Estimates for ideal, clean interfaces

formula	theory	remark	separation work [J/m²]
PrH₂(110)/AgLaOS(001) stack	ML-predicted r2SCAN+rVV10	this method failed a lab check: work of separation	1.8
MoP₂(010)/SrZn₂P₂(101̄1) stack	ML-predicted r2SCAN+rVV10	this method failed a lab check: work of separation	0.8
P63/mmc Os(10-10) on P21/c Pb2O3(10-1)	ML-predicted r2SCAN+rVV10	this method failed a lab check: work of separation	3
NbAs(101)/MgAg(111) stack	ML-predicted r2SCAN+rVV10	-	1.98
P4/mbm V3B2(110) on Pm-3m SrTl(100)	ML-predicted r2SCAN+rVV10	-	2.62
Mo₃Si(110)/Al(111) stack	ML-predicted r2SCAN+rVV10	-	4.56
NaTmS₂(101̄4)/Sr₃Ti₂O₇(001) stack	ML-predicted r2SCAN+rVV10	-	1.29
ScPtSb(110)/Ag₂GeO₃(011) stack	ML-predicted r2SCAN+rVV10	-	2.26
P4/mmm Ba2Nb5O9(001) on Cmce LaOS(111)	ML-predicted r2SCAN+rVV10	this method failed a lab check: work of separation	1.27
Pm-3m Ti3AlN(100) on F-43m GaAs(110)	ML-predicted r2SCAN+rVV10	this method failed a lab check: work of separation	1.72
IrSi(101)/Al(111) stack	ML-predicted r2SCAN+rVV10	-	2.71
Fm-3m Cs2TeBr6(111) on Fm-3m RaF2(111)	ML-predicted r2SCAN+rVV10	-	1.16